Values estimated by a neural network for materials that may not exist (not first-principles results)

When Cu (111) on top of Ga2O3 (01−12) (corundum type) is calculated with ML-r²SCAN+rVV10 (remark: this method failed a lab check), the work of separation is 1.42 J/m².
When Ta(110) on Si-ended Mo3Si(110) (A15 structure) is calculated with ML-r²SCAN+rVV10 (remark: this method failed a lab check), the work of separation is 4.60 J/m².
When Co(0001) on Co-ended CoSi(111) (FeSi structure) is calculated with ML-r²SCAN+rVV10 (remark: this method failed a lab check), the work of separation is 3.78 J/m².
We ran ML-r²SCAN+rVV10 on Cu(001) on Na2O(111) (antifluorite structure) (remark: this method failed a lab check) and found that its work of separation is 0.54 J/m².